To the reader: each result here is what a machine-learned model estimates the named functional would give, not a calculation or measurement. Some random noise has been added.

Question: For a single As4V defect in Si with Sc at an interstitial site attached, what is the attachment energy (one extra neutral interstitial joining a neutral cluster, positive if bound) in surrogate HSE06? Answer: 2.2 eV.
Note on one Hf atom in place of a host Ge atom adjacent to the Zr_Ge substitutional defect in germanium: binding energy (neutral pair relative to its separate neutral parts, positive if bound) with surrogate HSE06 is about 2.0 eV.
Our surrogate HSE06 estimate of the total binding energy (fully separated minus clustered, neutral charge states throughout) for the Sn3AsV complex in Ge (Fd-3m) is 3.2 eV.
For the pair stabilization energy (energy saved by combining two neutral defects into a neutral complex) of a single Cu atom replacing Ge paired with substitutional Ta on the Si site at nearest-neighbour distance in SiGe (F-43m), surrogate HSE06 yields 2.1 eV.
The surrogate HSE06 prediction for the interstitial detachment energy (cost of moving the added interstitial far from the cluster, all species neutral) of F at an interstitial site trapped by a dopant-vacancy complex of composition Sb3V in Ge (Fd-3m) is 1.33 eV.
Note that the surrogate HSE06 interstitial-to-cluster binding energy for a vacancy whose nearest neighbours include three Sn in silicon after capturing F at an interstitial site (remark: all defects neutral) is about 2.3 eV.
For the pair binding energy (neutral charge states, negative if unbound) of one B atom in place of a host Ge atom adjacent to Y occupying one Ge site in Ge, surrogate HSE06 yields 0.9 eV.
